Nd₃CaNi₆Sn₄ in R3̄m, no. 166; ML-DFT (r2SCAN); Drude plasma energy ħΩ_p 2.91 eV
NiPt in C2/m; ML-DFT (r2SCAN); Drude plasma energy ħΩ_p 5.52 eV
Ni₃PtGa₃Al in P4mm, no. 99; ML-DFT (r2SCAN); Drude plasma energy ħΩ_p 5.99 eV
NiTiTe₄ in P4/nbm, no. 125; ML-r2SCAN+rVV10; Drude plasma energy ħΩ_p 2.30 eV
Y₂Ru₂CN₂ in C2/m, no. 12; ML-DFT (r2SCAN); Drude plasma energy ħΩ_p 3.75 eV
Y₆Be₅Mo₈Os₉Rh₁₂ in R3m, no. 160; ML-DFT (r2SCAN); intraband plasma energy at the r2SCAN level 2.32 eV
Ca2Ag4GaSb3 in P-4m2; ML-r2SCAN+rVV10; Drude plasma energy ħΩ_p 3.59 eV
Cs₆In₆Br₁₀Cl₅ in Ima2, no. 46; ML-r2SCAN+rVV10; Drude plasma energy ħΩ_p 1.31 eV